Predictions of a model fitted to DFT for real and hypothetical materials (not calculations):

ML-HSE06 run on Ca2MnTeO6 (Fm-3m), (110) surface, from the bulk band edges finished: valence band maximum below the vacuum level = 5.79 eV
ML-r2SCAN run on Sr2GdO4 (#55), interchange of one Gd atom and one Sr atom, charge: 0 finished: formation energy of a close antisite pair = 0.72 eV
ML-r2SCAN run on InGa3 (Cmcm) finished: estimated band gap = 0.00 eV
ML-r²SCAN with HSE06 band edges run on TiAl2 on O-terminated diamond (111) (remark: this method failed a lab check) finished: E_c − E_F at the interface = 3.19 eV
ML-r2SCAN run on Lu3Si5 on BP (110) finished: interfacial energy γ = 0.85 J m-2
ML-HSE06 + spin-orbit coupling run on Mg0.3125Zn0.6875O/In0.1875Al0.375Ga0.4375N on ZnO(0001) (remark: this method failed a lab check) finished: electron barrier from Mg0.3125Zn0.6875O into In0.1875Al0.375Ga0.4375N = -0.19 eV
ML-r2SCAN run on La2RhPt9 (#65) finished: E_f = -0.76 eV atom⁻¹
ML-r2SCAN run on ZrAl2 (Fddd), (010) surface finished: work function φ = 4.05 eV
ML-r2SCAN run on Ac2TeSF2 (P-3m1) finished: valence-band hole effective mass = 0.93 m₀
ML-r²SCAN+rVV10 run on NaNi3GaSb4 (#191) finished: bulk modulus B_0 = 53 GPa
ML-HSE06 + spin-orbit coupling run on GaSb0.1875P0.8125/GaP0.1875As0.8125 interface, (110) orientation, at the in-plane lattice constant of GaAs (remark: this method failed a lab check) finished: electron barrier from GaP0.8125Sb0.1875 into GaAs0.8125P0.1875 = -0.18 eV
ML-r2SCAN run on Hf6MgZn3Pt6S2(001) (#111) finished: work function φ = 4.14 eV